Learned estimates of DFT results for possibly hypothetical materials.

Hf0.7Lu0.3O1.85/monolayer WS2 interface by ML-r²SCAN with hybrid band edges (remark: a learned potential made the glass; this method failed a lab check) → electron barrier from WS2 into Hf0.7Lu0.3O1.85 2.28 eV
SixHf1−xO2 (x = 0.7)/monolayer MoS2 interface by ML-r²SCAN with hybrid band edges (remark: a learned potential made the glass; this method failed a lab check) → electron barrier from MoS2 into Si0.7Hf0.3O2 2.81 eV
Zr0.5Si0.5O0.39N0.91/monolayer MoS2 interface by ML-r²SCAN with hybrid band edges (remark: a learned potential made the glass; this method failed a lab check) → electron barrier from MoS2 into Zr0.5Si0.5O0.39N0.91 1.27 eV
Ba0.9Si0.1O1.1/GaN interface by ML-r²SCAN with hybrid band edges (remark: a learned potential made the glass; this method failed a lab check) → electron barrier from GaN into Ba0.9Si0.1O1.1 1.00 eV
Y0.5Si0.5O1.5N0.17/SiGe interface by ML-r²SCAN with hybrid band edges (remark: a learned potential made the glass; this method failed a lab check) → electron barrier from SiGe into Y0.5Si0.5O1.5N0.17 2.51 eV
GexSi1−xO2 (x = 0.7)/GaN interface by ML-r²SCAN with hybrid band edges (remark: a learned potential made the glass; this method failed a lab check) → electron barrier from GaN into Ge0.7Si0.3O2 1.60 eV
amorphous Si0.6Al0.4N1.2 on Ge by ML-r²SCAN with hybrid band edges (remark: a learned potential made the glass; this method failed a lab check) → electron barrier from Ge into Si0.6Al0.4N1.2 2.23 eV
Al0.8Ca0.2O1.4/Ge interface by ML-r²SCAN with hybrid band edges (remark: a learned potential made the glass; this method failed a lab check) → electron barrier from Ge into Al0.8Ca0.2O1.4 2.85 eV
Ti0.7P0.3O2.15/GaN interface by ML-r²SCAN with hybrid band edges (remark: a learned potential made the glass; this method failed a lab check) → electron barrier from GaN into Ti0.7P0.3O2.15 1.18 eV
SiZrO4/monolayer MoS2 interface by ML-r²SCAN with hybrid band edges (remark: a learned potential made the glass; this method failed a lab check) → electron barrier from MoS2 into SiZrO4 2.22 eV
PTaO5/GaN interface by ML-r²SCAN with hybrid band edges (remark: a learned potential made the glass; this method failed a lab check) → electron barrier from GaN into PTaO5 2.06 eV
La0.6Zr0.4O1.7/Si3Ge interface by ML-r²SCAN with hybrid band edges (remark: a learned potential made the glass; this method failed a lab check) → electron barrier from Si3Ge into La0.6Zr0.4O1.7 2.00 eV
amorphous Nb0.7B0.3O2.2 on monolayer WSe2 by ML-r²SCAN with hybrid band edges (remark: a learned potential made the glass; this method failed a lab check) → electron barrier from WSe2 into Nb0.7B0.3O2.2 -0.37 eV
Ti0.9Hf0.1O1.71N0.19/SiGe interface by ML-r²SCAN with hybrid band edges (remark: a learned potential made the glass; this method failed a lab check) → electron barrier from SiGe into Ti0.9Hf0.1O1.71N0.19 0.37 eV
Ta0.7Zr0.3O2.35/Ga2AsP interface by ML-r²SCAN with hybrid band edges (remark: a learned potential made the glass; this method failed a lab check) → electron barrier from Ga2AsP into Ta0.7Zr0.3O2.35 0.86 eV
Ga2Mg2O5/4H-SiC interface by ML-r²SCAN with hybrid band edges (remark: a learned potential made the glass; this method failed a lab check) → electron barrier from 4H-SiC into Ga2Mg2O5 -0.59 eV